Surrogate-model predictions

Substitutional I on the C sublattice diffusing with a C vacancy carrying total charge +1 in SiC (F-43m) (3C) was studied in surrogate r2SCAN, where its migration barrier equals 5.62 eV.
F on O's site next to interstitial Ni in monoclinic HfO2 was studied in ML-estimated HSE06, where its binding energy of the neutral pair equals 0.76 eV.
Within ML-HSE06, Ca at a site normally held by Ga and a single Sc atom replacing Ga on neighbouring sites in wurtzite GaN is found to have a reaction energy gain for Ca_Ga(+1) + Sc_Ga(0) → Ca_Ga–Sc_Ga(+1) of 0.07 eV.
Within estimated HSE06, Ge on Al's site next to Se on O's site in α-Al2O3 is found to have a binding energy, neutral complex from neutral partners of 0.64 eV.
Within surrogate HSE06, the Al_Ga-Na_i pair in β-Ga2O3 is found to have a binding energy (positive if they attract) (Fermi level at mid-gap) of 0.03 eV.
The Hf_Si-Zn_Si pair in α-quartz SiO2 was studied in ML-predicted HSE06 (remark: shallow levels aren't counted), where its -1/-2 ionization level above the VBM equals 3.13 eV.